Machine-learning estimates, not calculations

Task: estimate the ML-predicted r2SCAN+rVV10 result for Fddd TiGe₂(111)/Cmcm Pd₃Te₂(010).
Answer: interfacial work of separation 1.93 J/m2

Q: What does ML-predicted r2SCAN+rVV10 give for Fm3̄m MgO(100)/Immm Li₂PdO₂(001)?
A: The interfacial work of separation is 1.13 J/m2.

Q: What does ML-predicted r2SCAN+rVV10 give for Fm-3m Al(100) on Cmcm AgCuS(010) (remark: this method failed a lab check: work of separation)?
A: The interfacial work of separation is 1.66 J/m2.

Q: What does ML-predicted r2SCAN+rVV10 give for P6₃/mmc Ta₄AlC₃(0001)/P2₁/m V₂O₅(001) (remark: this method failed a lab check: work of separation)?
A: The interfacial work of separation is 3.21 J/m2.

Task: estimate the ML-predicted r2SCAN+rVV10 result for P4̄3m Cu₃TaS₄(100)/Pnma SrCaSi(001).
Answer: interfacial work of separation 1.5 J/m2

Q: What does ML-predicted r2SCAN+rVV10 give for P-3m1 Ta2C(10-10) on Fm-3m Rh(110)?
A: The interfacial work of separation is 6.47 J/m2.

Q: What does ML-predicted r2SCAN+rVV10 give for P3̄m1 SnSe₂(0001)/Pa3̄ MgSe₂(110)?
A: The interfacial work of separation is 0.24 J/m2.

Q: What does ML-predicted r2SCAN+rVV10 give for Ca(111) on YF3(111) (β-YF3 structure) (remark: this method failed a lab check: a work of adhesion's change between two substrates)?
A: The interfacial work of separation is 0.93 J/m2.

Q: What does ML-predicted r2SCAN+rVV10 give for Fm3̄m NdTe(100)/P6₃/mmc Ti₂GaC(101̄0)?
A: The interfacial work of separation is 1.29 J/m2.

Q: What does ML-predicted r2SCAN+rVV10 give for Fd3̄m TiW(110) [bcc (110)]/Im3̄m Mo(110)?
A: The interfacial work of separation is 6.53 J/m2.

Task: estimate the ML-predicted r2SCAN+rVV10 result for Cmcm NbB(010)/Pnma SrH₂(011) (remark: this method failed a lab check: work of separation).
Answer: interfacial work of separation 1.89 J/m2

Task: estimate the ML-predicted r2SCAN+rVV10 result for P6₃/mmc Ru(101̄0)/F4̄3m GaN(110) (remark: this method failed a lab check: work of separation).
Answer: interfacial work of separation 2.75 J/m2

Q: What does ML-predicted r2SCAN+rVV10 give for Fm3̄m Pd(111)/I4/mcm Ni₂B(110)?
A: The interfacial work of separation is 3.94 J/m2.

Q: What does ML-predicted r2SCAN+rVV10 give for Fd-3m C(110) on R-3c Ga2O3(10-11)?
A: The interfacial work of separation is 1.99 J/m2.

Task: estimate the ML-predicted r2SCAN+rVV10 result for Fd-3m TiW(111) [bcc (111)] on I41/amd Sn(110).
Answer: interfacial work of separation 3.17 J/m2

Q: What does ML-predicted r2SCAN+rVV10 give for I4/mmm In(101) on Pm-3m TiRu(100)?
A: The interfacial work of separation is 3.76 J/m2.

Task: estimate the ML-predicted r2SCAN+rVV10 result for Pnma MoGe₂(100)/P6₃mc CdSe(101̄0) (remark: this method failed a lab check: work of separation).
Answer: interfacial work of separation 1.27 J/m2

Task: estimate the ML-predicted r2SCAN+rVV10 result for Pm-3m MgPd(111) on P63/mmc NbSe2(0001).
Answer: interfacial work of separation 1.49 J/m2

Task: estimate the ML-predicted r2SCAN+rVV10 result for P6₃mc GaN(101̄0)/Fm3̄m SnF₃(111).
Answer: interfacial work of separation 1.02 J/m2

Task: estimate the ML-predicted r2SCAN+rVV10 result for P42/n Hf3Ge(100) on Pm-3n V3Sn(100).
Answer: interfacial work of separation 3.86 J/m2

Task: estimate the ML-predicted r2SCAN+rVV10 result for Pbcn W₂C(010)/P6̄m2 WC(112̄0).
Answer: interfacial work of separation 5.8 J/m2

Task: estimate the ML-predicted r2SCAN+rVV10 result for Pm-3m LaMg(110) on I41/amd YSi2(103).
Answer: interfacial work of separation 2.02 J/m2

Q: What does ML-predicted r2SCAN+rVV10 give for Pm3̄m ScRh₃(100)/R3̄m TlSbTe₂(0001) (remark: this method failed a lab check: work of separation)?
A: The interfacial work of separation is 1.53 J/m2.

Q: What does ML-predicted r2SCAN+rVV10 give for I41md NbAs(001) on P21/m TaSe3(10-2)?
A: The interfacial work of separation is 2.7 J/m2.